Estimates, from a fitted model

Columns: ML-estimated refractive index; ML-estimated Debye temperature [kelvin]; ML-estimated high-frequency dielectric constant
Li₂CaAg₃BrO₆, 1.96 281 3.98
BeGaGeO4(OH) (space group P21/c), 1.75 590 3.02
scandium molybdenum oxide Sc₂MoO₆, 2.25 552 4.98
Y10O12(SeO4)3, 1.88 482 3.60
PrAl3(ScO3)4, 2.01 684 3.96
Sn0.39Ge0.61Se2, 2.80 177 6.9
rubidium yttrium platinum iodide Rb₆Y₂Pt₃I₂₄, 2.38 104 4.62
barium samarium cobalt oxide BaSmCoO₄, 2.19 369 4.76
AsCSeF₁₁, 1.38 175 1.98
Rb6Cd2Fe2Te3O17, 1.93 337 3.74
TiSO₃, 2.03 400 4.11
MgSnO3, 1.89 565 3.40
Zn0.9663Co0.0197Te0.755Sb0.259, 3.08 234 8.8
cesium rubidium aluminum iodide Cs₂RbAlI₆, 1.81 96.2 3.19
BrHO₃, 1.76 247 3.22
platinum iodide PtI, 2.93 128 8.9